Output of a DFT surrogate for possibly hypothetical materials (not simulated directly):

formula & space group & system & theory & heat of solution ΔH$_{sol}$ from the pure element [eV] \\
\hline
elemental silver (Ag) & P6$_3$/mmc & isolated Ga impurity & ML-r²SCAN & -0.06 \\
Zr & P63/mmc & dilute Au solute & ML-r²SCAN & -0.70 \\